Machine-learning estimates, not calculations

ML-estimated r²SCAN+rVV10 predicts that a CuAl(10-1)/Au(110) stack has a work per unit area to separate the interface into two free surfaces of 3.1 J/m^2.
ML-estimated r²SCAN+rVV10 gives P21/c Pt5Se4(001) on P4/mbm V3B2(201) a work per unit area to separate the interface into two free surfaces of 2.8 J/m^2.
ML-estimated r²SCAN+rVV10 predicts that Ibam V6Si5(010) on Pnma SrV2O6(001) (remark: this method failed a lab check: work of separation) has a work per unit area to separate the interface into two free surfaces of 1.8 J/m^2.
ML-estimated r²SCAN+rVV10 gives Pm-3m PdCu3(110) on Pnma BaI2(100) (remark: this method failed a lab check: work of separation) a work per unit area to separate the interface into two free surfaces of 0.8 J/m^2.
ML-estimated r²SCAN+rVV10 predicts that Fm-3m Al(111) on Pm-3m TiTc(110) has a work per unit area to separate the interface into two free surfaces of 4.3 J/m^2.
ML-estimated r²SCAN+rVV10 predicts that Pnnm PtGe2(110) on Fd-3m ZnAl2O4(110) (remark: this method failed a lab check: work of separation) has a work per unit area to separate the interface into two free surfaces of 1.1 J/m^2.
ML-estimated r²SCAN+rVV10 gives a Mo2N(001)/Zr5Te6(10-11) stack a work per unit area to separate the interface into two free surfaces of 1.4 J/m^2.
ML-estimated r²SCAN+rVV10 gives a Ni3N(11-21)/hexagonal MoTe2(0001) stack (remark: this method failed a lab check: work of separation) a work per unit area to separate the interface into two free surfaces of 1.2 J/m^2.
ML-estimated r²SCAN+rVV10 predicts that R32 Ni3Se2(10-11) on Fm-3m Ni(111) has a work per unit area to separate the interface into two free surfaces of 2.4 J/m^2.
ML-estimated r²SCAN+rVV10 gives an Yb(111)/DyH2(111) stack a work per unit area to separate the interface into two free surfaces of 1.5 J/m^2.
ML-estimated r²SCAN+rVV10 gives P4/mmm MnGa(001) on Pnma SrHfO3(001) (remark: this method failed a lab check: work of separation) a work per unit area to separate the interface into two free surfaces of 1.6 J/m^2.
ML-estimated r²SCAN+rVV10 predicts that an YB12(111)/MoSe2(0001) stack (remark: this method failed a lab check: work of separation) has a work per unit area to separate the interface into two free surfaces of 0.4 J/m^2.
ML-estimated r²SCAN+rVV10 predicts that P63/mmc Ti(0001) on F-43m InP(100) (remark: this method failed a lab check: work of separation) has a work per unit area to separate the interface into two free surfaces of 3.5 J/m^2.
ML-estimated r²SCAN+rVV10 predicts that a ZrB12(110)/β-W(100) stack has a work per unit area to separate the interface into two free surfaces of 5.2 J/m^2.
ML-estimated r²SCAN+rVV10 predicts that a TiC(100)/Ca4P2O(001) stack (remark: this method failed a lab check: work of separation) has a work per unit area to separate the interface into two free surfaces of 0.8 J/m^2.
ML-estimated r²SCAN+rVV10 predicts that a TbMg(111)/Cu3Al(100) stack has a work per unit area to separate the interface into two free surfaces of 2.6 J/m^2.
ML-estimated r²SCAN+rVV10 gives a Cr3C(011)/Ir(110) stack a work per unit area to separate the interface into two free surfaces of 6 J/m^2.
ML-estimated r²SCAN+rVV10 predicts that a LaPb3(100)/BaZrO3(100) stack (remark: this method failed a lab check: work of separation) has a work per unit area to separate the interface into two free surfaces of 1 J/m^2.
ML-estimated r²SCAN+rVV10 gives an YIr2(100)/Si3Ge(112) [diamond structure (110)] stack (remark: this method failed a lab check: work of separation) a work per unit area to separate the interface into two free surfaces of 3.9 J/m^2.
ML-estimated r²SCAN+rVV10 gives a Pd3Sn(111)/Pd2Si(0001) stack a work per unit area to separate the interface into two free surfaces of 2.8 J/m^2.
ML-estimated r²SCAN+rVV10 predicts that Cmcm ScGe(111) on P63/mmc BN(0001) (remark: this method failed a lab check: work of separation) has a work per unit area to separate the interface into two free surfaces of 0.3 J/m^2.
ML-estimated r²SCAN+rVV10 gives a NiSb(0001)/BeO(10-10) stack (remark: this method failed a lab check: work of separation) a work per unit area to separate the interface into two free surfaces of 1.1 J/m^2.
ML-estimated r²SCAN+rVV10 gives Pd(111)/PtSi(111) (remark: this method has passed no lab check, and failed one on pairs that react) a reversible work per unit area to separate the interface into two free surfaces of 3.5 J/m^2.
ML-estimated r²SCAN+rVV10 gives a SiTe2(10-10)/NaLuS2(0001) stack (remark: this method failed a lab check: work of separation) a work per unit area to separate the interface into two free surfaces of 0.4 J/m^2.